Ca2Rh4SiP3 (space group P-4m2) was studied in ML-r2SCAN, where its plasma frequency equals 3.76 eV.